Ca3MgMn2As3P in P63/mmc, No. 194, evaluated at temperature T = 300 K; ML-r2SCAN+rVV10; lattice thermal conductivity κl in the absence of isotopic disorder: 3.8 W/mK
Si2Sb6WS3O7 in Pmc21, No. 26, evaluated at temperature T = 300 K; ML-r2SCAN+rVV10; lattice thermal conductivity κl in the absence of isotopic disorder: 1.49 W/mK